Crystal & Symmetry & Case & Theory & Ionization potential [eV] \\
\hline
Sr$_{2}$GaSnN$_{3}$ (11-1) & #14 & - & ML-r2SCAN & 3.19 \\
BiCdVO$_{5}$ (010) & #33 & - & ML-r2SCAN & 7.23 \\
calcium hexafluorotitanate (110) & #225 & - & ML-r²SCAN+U+rVV10 & 9.61 \\
YWN$_{3}$ (210) & #99 & - & ML-r2SCAN & 4.89 \\
LiCa$_{3}$Se$_{3}$ (100) & #58 & - & ML-r²SCAN+rVV10 & 3.18 \\
Ag$_{2}$CdSnS$_{4}$ (100) & #33 & - & ML-r²SCAN+rVV10 & 5.99 \\
CrAsTe & Pca21 & (103) surface & ML-r2SCAN & 4.99 \\
CaReO3 & Pnma & (101) surface & ML-r2SCAN & 3.40 \\
zinc oxide (100) & #65 & - & ML-r2SCAN & 5.34 \\
palladium sulfite (11-2) & #12 & - & ML-r²SCAN+rVV10 & 6.37 \\
CuMo$_{2}$O$_{5}$(SeO$_{3}$)$_{2}$ (01-1) & #2 & - & ML-r²SCAN+rVV10 & 7.43 \\
In2S3 & Cmc21 & (110) surface & ML-r²SCAN+rVV10 & 6.62 \\
LaNpCu$_{2}$S$_{4}$ (001) & #4 & - & ML-r2SCAN & 4.97 \\
Ba$_{3}$SeAs$_{2}$ (01-12) & #166 & - & ML-r2SCAN & 2.88 \\
K8Ga16As7PS16 & I-4m2 & (100) surface & ML-r²SCAN+rVV10 & 4.75 \\
SrMn$_{2}$S$_{3}$ (011) & #71 & - & ML-r²SCAN+rVV10 & 4.33 \\
LuOBr & P4/nmm & (100) surface & ML-r2SCAN & 6.10 \\
RhPSe & P213 & (100) surface & ML-r2SCAN & 5.22 \\
LiCuO (102) & #139 & - & ML-r²SCAN+rVV10 & 3.86 \\
Sr$_{3}$AgTeO$_{6}$F (001) & #11 & - & ML-r2SCAN & 3.75 \\
B$_{3}$ScN$_{4}$ (010) & #8 & - & ML-r2SCAN & 4.92 \\
Li$_{2}$NiO$_{2}$ (011) & #71 & - & ML-r2SCAN & 3.13 \\
ZnCd8TeS8 & P-31m & (11-22) surface & ML-r2SCAN & 5.50 \\
CrThAsO$_{6}$ (0001) & #163 & - & ML-r2SCAN & 4.61 \\
ScHf$_{6}$N$_{9}$ (0001) & #148 & - & ML-r2SCAN & 4.11 \\
CrCsO2(1 1 0) surface & No. 12 & - & ML-r2SCAN & 1.58 \\
Cs$_{2}$(NH$_{3}$)H$_{2}$ (010) & #8 & - & ML-r2SCAN & 4.00 \\
strontium lutetium oxide (001) & #63 & - & ML-r²SCAN+U & 4.82 \\
Fe$_{3}$In$_{2}$Cl$_{8}$ (10-1) & #12 & - & ML-r2SCAN & 5.15 \\
Pb7InZr8O24 & P1 & (001) surface & ML-r2SCAN & 4.68 \\
MgGe3Br8 & R-3m & (11-23) surface & ML-r²SCAN+rVV10 & 6.42 \\
RbPO3 & Pm-3m & (100) surface & ML-r2SCAN & 4.51 \\